Output of a DFT surrogate for real and hypothetical materials (not calculations).

With ML-r²SCAN with HSE06 band edges, we obtain for a W vacancy defect (Vac_W) in cubic Cu6SnWS8 in #216 (under the most favorable growth conditions for the defect) (remark: further charges may be stable) a formation energy with Fermi level at valence band top (charge -1) of 2.75 eV.
With ML-r²SCAN with HSE06 band edges, we obtain for a Mg-for-La substitution (Mg_La) in rhombohedral Ra2LaAsS6 in #148 (under the most favorable growth conditions for the defect) (remark: further charges may be stable) a formation energy with Fermi level at valence band top (charge -1) of 1.44 eV.
Calculations on a Dy-for-Zn substitution (Dy_Zn) in tetragonal ZnSiP2 in #122 (under the most favorable growth conditions for the defect) with ML-r²SCAN with HSE06 band edges (remark: further charges may be stable) yield a formation energy with Fermi level at valence band top (charge -1) of 5.42 eV.
With ML-r²SCAN with HSE06 band edges, we obtain for a N-for-O substitution (N_O) in orthorhombic BaAl4O7 in #31 (under the most favorable growth conditions for the defect) (remark: further charges may be stable) a formation energy with Fermi level at valence band top (charge -1) of 4.68 eV.
Calculations on a Mn-for-Si substitution (Mn_Si) in orthorhombic Mg2SiO4 in #62 (under the most favorable growth conditions for the defect) with ML-r²SCAN with HSE06 band edges (remark: further charges may be stable) yield a formation energy with Fermi level at valence band top (charge -1) of 5.01 eV.
With ML-r²SCAN with HSE06 band edges, we obtain for V on Cu's site in LiCuCO3 in P21/c (in the growth that favours it most) (remark: further charges may be stable) a formation energy with Fermi level at valence band top (charge -1) of 6.79 eV.
Calculations on an As-for-Sn substitution (As_Sn) in triclinic Cu2ZnSnSeS3 in #1 (under the most favorable growth conditions for the defect) with ML-r²SCAN with HSE06 band edges (remark: further charges may be stable) yield a formation energy with Fermi level at valence band top (charge -1) of 2.30 eV.
With ML-r²SCAN with HSE06 band edges, we obtain for a H interstitial (H_i) in cubic PtP2 in #205 (under the most favorable growth conditions for the defect) (remark: further charges may be stable) a formation energy with Fermi level at valence band top (charge -1) of 3.68 eV.
With ML-r²SCAN with HSE06 band edges, we obtain for interstitial H in Cu2NiSnS4 in Pmn21 (in the growth that favours it most) (remark: further charges may be stable) a formation energy with Fermi level at valence band top (charge -1) of 2.60 eV.
With ML-r²SCAN+rVV10 with HSE06 band edges, we obtain for interstitial H in GeP in C2/m (in the growth that favours it most) (remark: further charges may be stable) a formation energy with Fermi level at valence band top (charge -1) of 2.56 eV.
Calculations on interstitial Ge (Ge_i) in orthorhombic GeS in #62 (under the most favorable growth conditions for the defect) with ML-r²SCAN+rVV10 with HSE06 band edges (remark: further charges may be stable) yield a formation energy with Fermi level at valence band top (charge -1) of 3.96 eV.
With ML-r²SCAN with HSE06 band edges, we obtain for a Ni-for-Mg substitution (Ni_Mg) in cubic MgCd3Se4 in #215 (under the most favorable growth conditions for the defect) (remark: further charges may be stable) a formation energy with Fermi level at valence band top (charge -1) of 2.61 eV.
Calculations on a Ge vacancy defect (Vac_Ge) in monoclinic TiSn7Ge4O24 in #12 (under the most favorable growth conditions for the defect) with ML-r²SCAN with HSE06 band edges (remark: further charges may be stable) yield a formation energy with Fermi level at valence band top (charge -1) of 9.74 eV.
Calculations on antisite As on the Bi sublattice (As_Bi) in β-BiAsO4 (under the most favorable growth conditions for the defect) with ML-r²SCAN with HSE06 band edges (remark: further charges may be stable) yield a formation energy with Fermi level at valence band top (charge -1) of 5.20 eV.
Calculations on a H interstitial (H_i) in cubic TiCoSb in #216 (under the most favorable growth conditions for the defect) with ML-r²SCAN with HSE06 band edges (remark: further charges may be stable) yield a formation energy with Fermi level at valence band top (charge -1) of 3.40 eV.
With ML-r²SCAN with HSE06 band edges, we obtain for a Li-for-Cd substitution (Li_Cd) in orthorhombic Ag2CdGeSe2S2 in #42 (under the most favorable growth conditions for the defect) (remark: further charges may be stable) a formation energy with Fermi level at valence band top (charge -1) of 0.77 eV.
Calculations on a S-for-P substitution (S_P) in orthorhombic NaP in #19 (under the most favorable growth conditions for the defect) with ML-r²SCAN with HSE06 band edges (remark: further charges may be stable) yield a formation energy with Fermi level at valence band top (charge -1) of 3.06 eV.
With ML-r²SCAN with HSE06 band edges, we obtain for interstitial H in Ca2Si in Pnma (in the growth that favours it most) (remark: further charges may be stable) a formation energy with Fermi level at valence band top (charge -1) of 1.12 eV.
Calculations on a vanadium-for-Mg substitution in orthorhombic Sr2MgAs2 in #36 (under the most favorable growth conditions for the defect) with ML-r²SCAN+rVV10 with HSE06 band edges (remark: further charges may be stable) yield a formation energy with Fermi level at valence band top (charge -1) of 2.66 eV.
Calculations on a Ga vacancy defect (Vac_Ga) in tetragonal Ga3AlP4 in #121 (under the most favorable growth conditions for the defect) with ML-r²SCAN with HSE06 band edges (remark: further charges may be stable) yield a formation energy with Fermi level at valence band top (charge -1) of 4.48 eV.
With ML-r²SCAN with HSE06 band edges, we obtain for a F-for-O substitution (F_O) in tetragonal LaCuOS in #129 (under the most favorable growth conditions for the defect) (remark: further charges may be stable) a formation energy with Fermi level at valence band top (charge -1) of 4.89 eV.
Calculations on a Mg-for-Y substitution (Mg_Y) in tetragonal YTaO4 in #141 (under the most favorable growth conditions for the defect) with ML-r²SCAN with HSE06 band edges (remark: further charges may be stable) yield a formation energy with Fermi level at valence band top (charge -1) of 3.98 eV.
Calculations on a Mn-for-In substitution (Mn_In) in tetragonal InGaP2 in #122 (under the most favorable growth conditions for the defect) with ML-r²SCAN with HSE06 band edges (remark: further charges may be stable) yield a formation energy with Fermi level at valence band top (charge -1) of 1.40 eV.
Calculations on antisite Ca on the Ge sublattice (Ca_Ge) in monoclinic CaGeSiO5 in #15 (under the most favorable growth conditions for the defect) with ML-r²SCAN with HSE06 band edges (remark: further charges may be stable) yield a formation energy with Fermi level at valence band top (charge -1) of 6.55 eV.